Estimates for ideal, clean interfaces

Formula; Functional; Remark; Interfacial work of separation [J/m^2]
YCo5 (0001) [P6/mmm] grown on TmAu (111) [Pm-3m]; ML-estimated r2SCAN+rVV10; -; 3.8
TaNi3 (010) [Pmmn] grown on Ta3B2 (110) [P4/mbm]; ML-estimated r2SCAN+rVV10; -; 5.4
PtGe2 (101) [Pnnm] grown on BaO (100) [Fm-3m]; ML-estimated r2SCAN+rVV10; this method failed a lab check: work of separation; 1.1
Dy2O2Te (101) [I4/mmm] grown on MgAl2Se4 (0001) [R-3m]; ML-estimated r2SCAN+rVV10; -; 0.3